Predictions of a model fitted to DFT for materials that may not exist (not simulated directly).

sodium niobate (phase Q) / ML-HSE06 / predicted bandgap 3.88 eV
Tm<sub>3</sub>Nb<sub>11</sub>Si<sub>10</sub>Sn<sub>3</sub> (P-6m2) / ML-r²SCAN / free-carrier plasma frequency 2.16 eV
interface between YIr and SiGe(110) / ML-r²SCAN / interface energy E<sub>int</sub> -0.09 J/m^2
BeHf<sub>4</sub>N<sub>3</sub> (P6<sub>3</sub>/mmc), (0001) facet / ML-RPBE / E<sub>ad</sub> of H using RPBE -1.17 eV
HfTe<sub>2</sub> contact to ML GaS / ML-r2SCAN+rVV10 / unrelaxed work of separation W<sub>sep</sub> 0.22 J/m^2
TlK2ReO4 (P-1) / ML-r²SCAN / hole eff. mass 8.7 m_0
non-crystalline silicon-arsenic-tellurium-selenium (26 at.% Si, 32 at.% As, 20 at.% Te and 22 at.% Se) / ML-HSE06 (remark: a learned potential made the glass) / predicted E<sub>gap</sub> (excl. tail states) 1.96 eV
MnIr<sub>2</sub>B<sub>2</sub> (P-3m1), (01-15) facet / ML-RPBE / DFT-RPBE CO adsorption energy -1.46 eV